Machine-learning estimates, not calculations

When Fm-3m CaSe(100) on R-3m CuAlO2(01-12) is calculated with ML-estimated r2SCAN+rVV10, the work of separation is 0.5 J m⁻².
When scheelite-structured BaWO4(101) covered by Ni(111) is calculated with ML-estimated r2SCAN+rVV10 (remark: this method failed a lab check: a work of adhesion's change between two substrates), the work of separation is 0.7 J m⁻².
When hexagonal TaB2(10-11) on top of cubic Cu3Au(110) is calculated with ML-estimated r2SCAN+rVV10, the work of separation is 2.8 J m⁻².
When MAX-phase Ti2AlN(0001) on top of SiC(111)B [F-43m] is calculated with ML-estimated r2SCAN+rVV10 (remark: this method failed a lab check: work of separation), the work of separation is 6.2 J m⁻².
When marcasite-type CuSe2(101) on top of cubic TiC(100) is calculated with ML-estimated r2SCAN+rVV10, the work of separation is 0.9 J m⁻².
When tetragonal Ti3Ge(110) on top of MAX-phase Ti2GaN(0001) is calculated with ML-estimated r2SCAN+rVV10, the work of separation is 4 J m⁻².
We ran ML-estimated r2SCAN+rVV10 on rutile RuO2(100) on top of hexagonal TiSe(10-10) and found that its work of separation is 3 J m⁻².
We ran ML-estimated r2SCAN+rVV10 on Sc(0001) on OsB2(110) (ruthenium diboride structure) (remark: this method has passed no lab check, and failed one on pairs that react) and found that its work of separation is 4.7 J m⁻².
We ran ML-estimated r2SCAN+rVV10 on tetragonal TiAl(110) on top of hexagonal Pt2Si3(10-10) and found that its work of separation is 2.9 J m⁻².
We ran ML-estimated r2SCAN+rVV10 on cubic LuRh2(100) on top of hexagonal LaCu2(10-11) and found that its work of separation is 3.2 J m⁻².
We ran ML-estimated r2SCAN+rVV10 on rhombohedral CsICl2(10-11) on top of cubic NbRuSb(110) and found that its work of separation is 2.2 J m⁻².
When I4/mmm TiAl3(112) on Fm-3m YSe(100) is calculated with ML-estimated r2SCAN+rVV10, the work of separation is 1.4 J m⁻².
We ran ML-estimated r2SCAN+rVV10 on trigonal SnSe2(0001) on top of rhombohedral Sb2Te3(0001) and found that its work of separation is 0.3 J m⁻².
We ran ML-estimated r2SCAN+rVV10 on Pd(111) on Ni2Si(210) (Co2Si structure) (remark: this method has passed no lab check, and failed one on pairs that react) and found that its work of separation is 4 J m⁻².
We ran ML-estimated r2SCAN+rVV10 on cubic YZn(110) on top of bcc V(110) and found that its work of separation is 3.2 J m⁻².
We ran ML-estimated r2SCAN+rVV10 on Pm-3m SrHg(100) on P42/mnm RuO2(110) and found that its work of separation is 3.1 J m⁻².